Learned estimates of DFT results for materials that may not exist

Zn5Bi2S8 (P-1); ML-DFT-r2SCAN; static permittivity 17.0
Li3CaVN3 (#148); ML-DFT-r2SCAN; static permittivity 13.3
Ce2P3N7 (#15); ML-DFT-r2SCAN; static permittivity 15.2
CaFeNbO5 (#15); ML-r2SCAN+U, with HSE06's ε∞; static permittivity 47.1
HgIWO6 (#102); ML-r2SCAN+U and HSE06; static permittivity 26.1
SrSO4 (#62); ML-DFT-r2SCAN; static permittivity 9.5
KGaH2Br2 (R3c); ML-r2SCAN and r2SCAN+rVV10; static permittivity 5.87
HInMo3O8 (P3m1); ML-r2SCAN+U; static permittivity 12.9
trirutile-type NiTa2O6; ML-r2SCAN+U, with HSE06's ε∞; static permittivity 29.4
Li2Pr2GeS2O8F8 (#7); ML-DFT-r2SCAN; static permittivity 7.7
GdGaO4 (#214); ML-r2SCAN+U and HSE06; static permittivity 12.5
Ba2Si2Hg4PtCl2O9 (#1); ML-r2SCANh; static permittivity 11.0
YZr2TaO8 (P2/c); ML-DFT-r2SCAN; static permittivity 22.7
Mg2FeO3 (P-1); ML-r2SCAN+U, with HSE06's ε∞; static permittivity 11.8
BaHf(AsO4)2 (#12); ML-DFT-r2SCAN; static permittivity 13.4
PbCo2F6 (#162); ML-r2SCAN+U and HSE06; static permittivity 10.8